A fitted model's guesses for materials that may not exist

With ML-r2SCAN+rVV10, we obtain for Bi3GaSe6 [Cmc21] an average electron effective mass of 0.35 m₀.

With ML-DFT-PBEsol, we obtain for La11Sb3N7 [P4/mmm] a predicted bandgap of 0.00 eV.

Calculations on a (20-1)-oriented surface of Ti8AlBi2 [C2/m] with ML-DFT-r2SCAN yield a surface energy of 1.36 J/m².

With ML-r2SCAN+rVV10 with HSE06 band edges, we obtain for interstitial As in Ba3Al2As4 [C2/c] (remark: further charges may be stable) an ε(-/0) − E_v of 0.61 eV.